| Crystal | Space group | Theory | Bulk modulus [GPa] |
|---|---|---|---|
| La6CoNi2 | P2_1/c, #14 | ML-DFT-r2SCAN | 33.8 |
| Na3Li3Tl2N8O24 | P4/mmm | ML-DFT-r2SCAN | 26.2 |
| Cd4Ba3Ge3O12Se | P-43n, #218 | ML-DFT-r2SCAN | 70 |
| TmCr2Si2 | I4/mmm, #139 | ML-DFT-r2SCAN | 106 |
| Y3ScPd4 | P31m | ML-DFT-r2SCAN | 92 |
| Ti7WC8 | Fm-3m, #225 | ML-DFT-r2SCAN | 285 |
| RbNaSnF6 | Pbcn, #60 | ML-DFT-r2SCAN | 27.1 |
| Zn3GaB6PO12 | R3m, #160 | ML-DFT-r2SCAN | 201 |